# A fitted model's guesses for possibly hypothetical materials (not calculations)

Calculations on rubidium calcium fluorocarbonate [C2/m] with ML-DFT (r2SCAN) yield an electronic dielectric permittivity ε_el (r2SCAN meta-GGA) of 2.36. Calculations on KMnAs [P4/nmm] with ML-DFT (r2SCAN) yield an electronic part of the relative permittivity (ε_el) of 7.06.